Compound	Space group	Functional	Spin-orbit-induced spin splitting in the valence band [meV]
BaSnTe2O6	C2/c	ML-r²SCAN + SOC	0.00
LiScNiGe	F-43m	ML-r²SCAN + SOC	6.60